Compound, Space group, System, Theory, Remark, Result
BSCl, P-3m1, -, ML-r2SCAN, -, G 13.9 GPa
Ag2Ge, P-62m, -, ML-r2SCAN, -, bulk resistivity at room temperature 18.3 μΩ-cm
Y2VZn4Pd11Pt5, P3m1, -, ML-r2SCAN, -, heat of formation -0.59 eV atom⁻¹
CsZnSnCl5, C2/c, -, ML-HSE06, -, estimated bandgap 3.67 eV
CrGaAgAu, Cm, -, ML-r2SCAN, -, estimated bandgap 0.00 eV
Sr3ErRuO6, R-3c, at a temperature of 300 K, ML-r2SCAN, -, lattice thermal conductivity without isotope scattering 4.8 W m-1 K-1
Al33Sb31O, Pm, -, ML-r2SCAN+rVV10, -, estimated bandgap 0.71 eV
amorphous Ga oxynitride with 72% N, -, -, ML-r2SCAN with HSE06's shift, a learned potential made the glass; this method failed a lab check, estimated Tauc gap 2.58 eV